PbPa2O6 (P-3m1), Tl on Pb's site; ML-r2SCAN with HSE06 band edges (remark: further charges may be stable); transition level above valence band (+1/0): 1.07 eV
KHfS2F (P21/m), Ta on Hf's site; ML-HSE06 hybrid DFT (remark: further charges may be stable); transition level above valence band (+1/0): 2.05 eV
Sr2ZnSe3 (Pnma, orthorhombic), vacant Se site (Va_Se); ML-DD-RSH-CAM (remark: further charges may be stable); transition level above valence band (+1/0): 1.95 eV
auric oxide (Fdd2, orthorhombic), Te substitutional on O (Te_O); ML-r2SCAN with HSE06 band edges (remark: further charges may be stable); transition level above valence band (+1/0): 0.70 eV
ZnMo2O7 (P21), Pt on Mo's site; ML-DD-RSH-CAM (remark: further charges may be stable); transition level above valence band (+1/0): 3.10 eV
Hg3CdS4 (I-42m, tetragonal), interstitial Fe atom (Fe_i); ML-DD-RSH-CAM (remark: further charges may be stable); transition level above valence band (+1/0): 1.21 eV
CaY2S4 (Pnma, orthorhombic), Zr substitutional on Y (Zr_Y); ML-DD-RSH-CAM (remark: further charges may be stable); transition level above valence band (+1/0): 2.59 eV
Ba6Na6Si4O13 (R3m, rhombohedral), vacant Si site (Va_Si); ML-r2SCAN with HSE06 band edges (remark: further charges may be stable); transition level above valence band (+1/0): 0.55 eV
MgZrV2O8 (I-4m2), Al on Mg's site; ML-r2SCAN with HSE06 band edges (remark: further charges may be stable); transition level above valence band (+1/0): 3.40 eV
Sr7SnN6 (Pbcn, orthorhombic), Sr interstitial (Sr_i); ML-r2SCAN with HSE06 band edges (remark: further charges may be stable); transition level above valence band (+1/0): 2.05 eV
MgHgSi2P4 (I-4, tetragonal), vacant P site (Va_P); ML-HSE06 hybrid DFT (remark: further charges may be stable); transition level above valence band (+1/0): 0.91 eV
RuIn3 (P42/mnm), interstitial H; ML-r2SCAN with HSE06 band edges (remark: further charges may be stable); transition level above valence band (+1/0): 0.54 eV
CoHfS3 (P21/m, monoclinic), vacant S site (Va_S); ML-r2SCAN+rVV10 with HSE06 band edges (remark: further charges may be stable); transition level above valence band (+1/0): 1.07 eV
KGdPdO3 (C2/m), O vacancy; ML-DD-RSH-CAM (remark: further charges may be stable); transition level above valence band (+1/0): 1.92 eV
holmium oxyfluoride (R-3m, rhombohedral), vacant O site (Va_O); ML-HSE06 hybrid DFT (remark: further charges may be stable; 4f levels left out); transition level above valence band (+1/0): 4.85 eV
calcium stannate (Pm-3m, cubic), F substitutional on O (F_O); ML-r2SCAN with HSE06 band edges (remark: further charges may be stable); transition level above valence band (+1/0): 3.60 eV